Machine-learning estimates, not calculations

crystal; symmetry; system; method; remark; result
monoclinic HfO2; -; N at an interstitial site with a single Hf vacancy as its nearest neighbour; ML-predicted HSE06; -; binding energy of the complex formed via v_Hf(-4) + N_i(+1) → v_Hf–N_i(-3) 3.41 eV
zinc-blende GaAs; F-43m; Ga vacancy directly beside one F atom in place of a host As atom; ML-HSE06; -; energy gain upon F_As(+2) + v_Ga(-1) → F_As–v_Ga(+1) 2.16 eV
baddeleyite (ZrO2); -; complex of a tantalum atom occupying a zirconium site and a Cl_i interstitial; surrogate HSE06; -; binding energy (positive if they attract) (Ta_Zr(0) + Cl_i(-1) → Ta_Zr–Cl_i(-1)) 0.35 eV
bixbyite In2O3; -; substitutional Sc on the In sublattice beside substitutional Ca on the In sublattice; ML-estimated HSE06; -; association energy for Ca_In(0) + Sc_In(0) → Ca_In–Sc_In(0) 0.34 eV
β-Si3N4; -; Te in interstitial configuration, q = +2; ML-r2SCAN; -; migration barrier 0.21 eV
cubic BAs; F-43m; Nb_B-Be_i complex; ML-predicted HSE06; shallow levels aren't counted; +1/0 level, VBM-referenced 1.06 eV
θ-Al2O3; -; Be_Al-K_Al pair; ML-estimated HSE06; -; complex binding energy with E_F at the valence band's top 1.15 eV
rutile GeO2; P42/mnm; Sb_Ge-Sc_Ge pair; ML-estimated HSE06; shallow levels aren't counted; thermodynamic +1/0 level above the valence band 0.21 eV
4H-SiC; -; Cu_Si-Li_i complex; surrogate HSE06; -; neutral binding energy 3.77 eV
diamond cubic Si; -; interstitial Mn atom paired with the F interstitial at nearest-neighbour distance; surrogate HSE06; -; binding energy (positive if they attract) (F_i(-1) + Mn_i(+1) → F_i–Mn_i(0)) 1.3 eV
tetragonal SrTiO3; I4/mcm; Cu at an interstitial site paired with the Mo-on-Sr substitution at nearest-neighbour distance; surrogate HSE06; shallow levels aren't counted; transition level for +5/+4 relative to the VBM 1.4 eV
wurtzite AlN; -; Nb on the Al site paired with a Fe atom at an interstitial site; surrogate HSE06; -; neutral binding energy 0.94 eV
HfZrO4; Pc; nearest-neighbour configuration of substitutional Lu on the Zr site and a single W atom replacing Hf, an ordered alloy; estimated HSE06; shallow levels aren't counted; position of the +1/0 level above the VBM 3.22 eV
bixbyite Y2O3; -; 1NN complex of an interstitial H atom with B substituting for Y; estimated HSE06; shallow levels aren't counted; E(+2/+1) − E_VBM 0.62 eV
zinc-blende InP; -; titanium in place of one indium atom beside selenium substituting for phosphorus; ML-predicted HSE06; -; complex binding energy for total charge +1 0.11 eV
zinc-blende ZnS; -; Ge_Zn-Y_Zn complex; surrogate HSE06; -; defect-pair binding energy for Ge_Zn(0) + Y_Zn(-1) → Ge_Zn–Y_Zn(-1) 0.48 eV
rutile TiO2; -; interstitial Mn directly beside P on the Ti sublattice; surrogate HSE06; -; reaction energy gain for P_Ti(+1) + Mn_i(0) → P_Ti–Mn_i(+1) 0.51 eV
hexagonal GaN; -; complex of titanium in place of one gallium atom and titanium in place of one gallium atom; ML-estimated HSE06; -; binding energy for E_F pinned at the valence band's top -0.4 eV
low quartz (SiO2); -; Na_i-O_i pair; ML-estimated HSE06; -; binding energy of the pair in charge state +1 0.22 eV
diamond-cubic Ge; Fd-3m; 1NN complex of one N atom in place of a host Ge atom with an interstitial Be atom; ML-HSE06; -; reaction energy gain for N_Ge(-1) + Be_i(0) → N_Ge–Be_i(-1) 1.87 eV
ceria (CeO2); -; nearest-neighbor pair of a Zr_Ce substitution and tungsten in place of one cerium atom; surrogate HSE06; -; defect-pair binding energy for W_Ce(+1) + Zr_Ce(0) → W_Ce–Zr_Ce(+1) 0.27 eV
InGaZnO4; P2/m; Hf on Zn's site next to interstitial Cr, an ordered alloy; ML-HSE06; -; binding energy with pair and constituents neutral 0.32 eV
diamond; -; complex of Cl in place of one C atom and an O_C substitution; ML-HSE06; shallow levels aren't counted; thermodynamic charge transition level (+2/+1) from the valence band 0.96 eV
β-gallium sesquioxide; C2/m; pair made of substitutional Sn on the Ga site and an interstitial vanadium atom; estimated HSE06; -; binding energy (positive if they attract) (between neutral defects) 0.07 eV
ZrSiO4; I41/amd; Ba atom occupying a Zr site beside B at a Zr site; surrogate HSE06; -; binding energy for E_F pinned at the valence band's top 1.26 eV
hafnon (HfSiO4); -; complex of yttrium replacing a hafnium atom and a Cu_i interstitial; ML-estimated HSE06; shallow levels aren't counted; transition level for +1/0 relative to the VBM 2.73 eV